Approximate values: calculated results with some random noise added.

Approximate r²SCAN 3D migration energy Em (upper bound) for Co hopping between interstitial positions in HfZrO4 (hafnium zirconium oxide) (#7, ordered ferroelectric, q=0, unpaired electrons: 1): 3.00 eV.
Entry for Mg hopping between interstitial positions in HfZrO4 (hafnium zirconium oxide) (#7, ordered ferroelectric, q=+2): approximate r²SCAN upper bound to the energy barrier for 2D migration in the (0 1 0) plane = about 2.71 eV.
Applied to N migration by the interstitial mechanism in ZrO2 (P21/c, monoclinic, charge -3) (remark: The r2SCAN search in 96 sites also met a path whose top is at only about 1.2 eV), approximate r²SCAN gives the 3D migration energy Em (upper bound) as about 3.20 eV.
Approximate r²SCAN predicts the 3D migration energy Em (upper bound) for He migration by the interstitial mechanism in ZrSiO4 (I41/amd, zircon-type, charge 0) to be 0.2 eV.
What does approximate r²SCAN give for the 3D migration energy Em (upper bound) of Pt hopping between interstitial positions in Ga2O3 (gallium oxide) (#12, β-phase, q=+2)? about 2.70 eV.
For H hopping between interstitial positions in YOF (#166, rhombohedral, q=+1), we find the approximate r²SCAN 3D migration energy Em (upper bound) to be about 1.59 eV.
Approximate r²SCAN | W migration by the interstitial mechanism in InGaZnO4 (P2/m, ordered crystalline, charge +6) (remark: In r2SCAN a form with the displaced host atom further from the guest, or the host further rearranged, lies up to 2.0 eV below the lowest compact form) | upper bound to the energy barrier for 2D migration in the (0 0 1) plane | about 2.2 eV
The approximate r²SCAN data give the 3D migration energy Em (upper bound) for La hopping between interstitial positions in HfZrO4 (hafnium zirconium oxide) (#7, ordered ferroelectric, q=+3) (remark: r2SCAN's barrier changed by -0.43 eV from the smaller supercell to the larger, so it may not be converged in the cell's size; In r2SCAN a form with the displaced host atom further from the guest, or the host further rearranged, lies up to 0.4 eV below the lowest compact form; The r2SCAN search in 96 sites also met a path whose top is at only about 2.9 eV; The lowest form's or the saddle's largest moves, in the smaller cell and then in HSE06, add up to over 0.8 Å, so HSE06's value is less sure) as about 4.50 eV.
